Estimated by a model fitted to DFT

surrogate r2SCAN+rVV10 gives MoGe$_2$ (001) covered by δ-NbN (100) a work of interfacial separation of 2.37 J m-2.

surrogate r2SCAN+rVV10 predicts that RbN$_3$ (001) covered by NiSb$_2$ (101) (remark: this method failed a lab check: work of separation) has a work of interfacial separation of 0.47 J m-2.

surrogate r2SCAN+rVV10 gives PdS (001) covered by CdTe (100) a work of interfacial separation of 0.9 J m-2.

surrogate r2SCAN+rVV10 predicts that AlInAs$_2$ (112) [zincblende (110)] covered by Nb$_3$Pt (110) (remark: this method failed a lab check: work of separation) has a work of interfacial separation of 2.81 J m-2.